A fitted model's guesses for real and hypothetical materials

[ML-r²SCAN] amorphous tungsten-titanium-boron (61 at.% W, 5 at.% Ti and 34 at.% B) (remark: a learned potential made the glass): energy of formation ΔE_f = 0.02 eV atom⁻¹
[ML-r2SCAN+rVV10] amorphous Te15.1Bi10.5Al6.3W3.2O64.9 (remark: a learned potential made the glass): energy of formation ΔE_f = -1.66 eV atom⁻¹
[ML-r²SCAN] amorphous calcium-magnesium (53 at.% Ca and 47 at.% Mg) (remark: a learned potential made the glass): energy of formation ΔE_f = 0.01 eV atom⁻¹
[ML-r2SCAN+rVV10] amorphous Ta66Ti34 oxide (remark: a learned potential made the glass): energy of formation ΔE_f = -3.11 eV atom⁻¹
[ML-r2SCAN+rVV10] amorphous Al7Si93 (remark: a learned potential made the glass): energy of formation ΔE_f = 0.18 eV atom⁻¹
[ML-r2SCAN+rVV10] amorphous Ge3P (remark: a learned potential made the glass): energy of formation ΔE_f = 0.14 eV atom⁻¹
[ML-r2SCAN+rVV10] amorphous Si92O8 at 2.122 g/cm³ (remark: a learned potential made the glass): energy of formation ΔE_f = -0.04 eV atom⁻¹
[ML-r²SCAN] amorphous zirconium-aluminum-boron-phosphorus (74 at.% Zr, 4 at.% Al, 16 at.% B and 6 at.% P) (remark: a learned potential made the glass): energy of formation ΔE_f = -0.27 eV atom⁻¹
[ML-r2SCAN+rVV10] amorphous Y90Al10 oxynitride with 8% N (remark: a learned potential made the glass): energy of formation ΔE_f = -3.57 eV atom⁻¹
[ML-r2SCAN+rVV10] amorphous germanium-boron-tellurium-sulfur (33 at.% Ge, 5 at.% B, 22 at.% Te and 40 at.% S) (remark: a learned potential made the glass): energy of formation ΔE_f = -0.18 eV atom⁻¹
[ML-r²SCAN] amorphous iron-tantalum-boron-carbon (54 at.% Fe, 15 at.% Ta, 26 at.% B and 5 at.% C) (remark: a learned potential made the glass): energy of formation ΔE_f = -0.01 eV atom⁻¹
[ML-r2SCAN+rVV10] amorphous yttrium-boron-nitrogen-hydrogen (12 at.% Y, 46 at.% B, 5 at.% N and 37 at.% H, 2.253 g/cm3) (remark: a learned potential made the glass): energy of formation ΔE_f = -0.30 eV atom⁻¹
[ML-r2SCAN+rVV10] amorphous Ti20.8Al15.1O64.2 (remark: a learned potential made the glass): energy of formation ΔE_f = -3.26 eV atom⁻¹
[ML-r2SCAN+rVV10] amorphous arsenic-phosphorus-tellurium (52 at.% As, 9 at.% P and 39 at.% Te) (remark: a learned potential made the glass): energy of formation ΔE_f = 0.14 eV atom⁻¹
[ML-r2SCAN+rVV10] amorphous As42Zn26Ta18Ga14 oxide (remark: a learned potential made the glass): energy of formation ΔE_f = -1.99 eV atom⁻¹
[ML-r²SCAN] amorphous titanium-calcium-iron (61 at.% Ti, 30 at.% Ca and 9 at.% Fe) (remark: a learned potential made the glass): energy of formation ΔE_f = 0.24 eV atom⁻¹
[ML-r2SCAN+rVV10] amorphous Y14.9Si13.2Al8.1La6.4O31N26.4 (remark: a learned potential made the glass): energy of formation ΔE_f = -2.55 eV atom⁻¹
[ML-r2SCAN+rVV10] amorphous In78Zn16Sn6 oxide (remark: a learned potential made the glass): energy of formation ΔE_f = -1.74 eV atom⁻¹
[ML-r²SCAN] amorphous cobalt-tantalum-phosphorus (73 at.% Co, 7 at.% Ta and 20 at.% P) (remark: a learned potential made the glass): energy of formation ΔE_f = -0.15 eV atom⁻¹
[ML-r2SCAN+rVV10] amorphous Al61Ba39 oxynitride with 35% N (remark: a learned potential made the glass): energy of formation ΔE_f = -2.45 eV atom⁻¹
[ML-r2SCAN+rVV10] amorphous La16.2Ti10.1Hf9.7O64 (remark: a learned potential made the glass): energy of formation ΔE_f = -3.68 eV atom⁻¹
[ML-r2SCAN+rVV10] amorphous Hf31Sn2.3O66.7 (remark: a learned potential made the glass): energy of formation ΔE_f = -3.59 eV atom⁻¹
[ML-r2SCAN+rVV10] amorphous Si17.9Zr10.3Bi6.2O65.6 (remark: a learned potential made the glass): energy of formation ΔE_f = -2.91 eV atom⁻¹
[ML-r2SCAN+rVV10] amorphous Zn9.9In9.6W8.2Ge7.8O64.5 (remark: a learned potential made the glass): energy of formation ΔE_f = -1.88 eV atom⁻¹